Machine-learning estimates, not calculations

Calculations on W at a Hf site beside a Ta_Hf substitution in Hf0.5Zr0.5O2 in hafnia's polar orthorhombic form, with Hf and Zr in alternate (001) planes with ML-predicted HSE06 yield a stabilization energy of the pair in Ta_Hf(-1) + W_Hf(-3) → Ta_Hf–W_Hf(-4) of 0.21 eV.

With surrogate HSE06, we obtain for one Nb atom in place of a host Al atom and an extra Ni atom between lattice sites side by side in α-Al2O3 a complex binding energy for total charge -2 of 1.53 eV.

With estimated HSE06, we obtain for the Y_Zn-Ni_i complex in zinc-blende ZnSe a binding energy (positive if they attract) (Y_Zn(+1) + Ni_i(+1) → Y_Zn–Ni_i(+2)) of -0.32 eV.

With ML-HSE06, we obtain for substitutional Al on the Ga site immediately neighbouring an interstitial Ni atom in β-Ga2O3 a binding energy (positive if they attract) (Fermi level at mid-gap) of 0.01 eV.

Calculations on a nearest-neighbor pair of an Al vacancy and Li substituting for Al in wurtzite AlN with estimated HSE06 yield a binding energy of the neutral pair of 1.26 eV.

With estimated HSE06, we obtain for Hf on the Ga sublattice and the Al_Ga substitutional defect side by side in hexagonal GaN a E_B (neutral) of 0.02 eV.

With ML-estimated HSE06, we obtain for the nearest-neighbour configuration of C on the Sc sublattice and the N_O substitutional defect in bixbyite Sc2O3 a neutral binding energy of 4.25 eV.

Calculations on Si on B's site next to interstitial F in bulk hexagonal BN with ML-estimated HSE06 yield a binding energy (positive if they attract) (Si_B(-1) + F_i(-1) → Si_B–F_i(-2)) of 0.19 eV.